Crystal & Symmetry & Functional & Reflectance R(λ$_{dip}$) [%] \\
\hline
Y$_2$ScZn & P4/mmm, No. 123 & ML-r2SCAN & 42.6 \\
MgAu$_2$Cu & P6$_3$/mmc, No. 194 & ML-r2SCAN & 53.1 \\